| Compound | Space group | Case | Functional | Remark | Result |
|---|---|---|---|---|---|
| BeSiSb2 | I-42d, tetragonal | Sb-on-Be antisite, in the growth that favours it most | ML-r2SCAN with HSE06 band edges | further charges may be stable | formation energy (EF = Eg/2) 2.1 eV |
| Sc3Ga4Sb | I-42m, tetragonal | - | ML-DFT (r2SCAN) | - | incompressibility 80 GPa |
| SrZnS2 | Cm, monoclinic | Sr vacancy, in the growth that favours it most | ML-r2SCAN+rVV10 with HSE06 band edges | further charges may be stable | formation energy (EF = Eg/2) 0.7 eV |
| amorphous SiO2–HfO2 dielectric stack incorporating a layer of Cs–Al–O with cation fractions of 75% Cs and 25% Al | - | - | ML-DFT (r2SCAN) | a learned potential made the glass; this method failed a lab check; the HfO2 is largely crystalline | Vt shift -1.75 V |
| lanthanum lutetium oxide/PbTi0.5Zr0.5O3 heterojunction (substrate: KTaO3(001)) | - | - | an ML model of a dielectric-dependent hybrid + spin-orbit coupling | this method failed a lab check | valence band offset ΔEv (positive if lower in the second layer) -0.5 eV |
| P63mc CdS(10-10) on P42/mnm RuO2(101) | - | - | ML-r2SCAN+rVV10 | this method failed a lab check | ideal work of separation (W_sep) 0.8 J/m^2 |
| V2B | I4/mcm, tetragonal | - | ML-DFT (r2SCAN) | - | ΔHf -0.6 eV atom⁻¹ |
| (0001)-oriented BiGaS3 surface | R3c, rhombohedral | - | ML-DFT (r2SCAN) | - | γ_surf 0.2 J/m^2 |
| (10-10)-oriented W2Ir3Ga surface | P6_3/mmc, hexagonal | - | ML-DFT (r2SCAN) | - | E_vac − EF 4.9 eV |
| bilayer Ca2FeO3Br | - | - | ML-r2SCAN+rVV10 | this method failed a lab check | work of adhesion (Wad) 0.31 J/m^2 |
| NaCaIrH6 | F-43m, cubic | - | ML-DFT (r2SCAN) | - | clamped-ion dielectric permittivity ε(∞) 3.7 |
| Lu7Sb2Se17 | P-3c1 | - | ML-rev-vdW-DF2 | - | ΔHf -1.3 eV atom⁻¹ |
| YFeW3O12 | C2/c, monoclinic | neutral W vacancy, W-rich | ML-DFT (r2SCAN) | - | ΔEf 12.3 eV |
| Y2ZrPd9 | P4/mmm | - | ML-DFT (r2SCAN) | - | estimated band-gap energy 0.0 eV |
| La3AlSe6 | Cmc2_1, orthorhombic | Al-on-La antisite | ML-DD-RSH-CAM | further charges may be stable | (+/0) level relative to the valence band maximum 0.6 eV |
| Er5Ga3 on a diamond(100) substrate | - | - | ML-DFT (r2SCAN) | - | interface energy E_int 3.1 J/m^2 |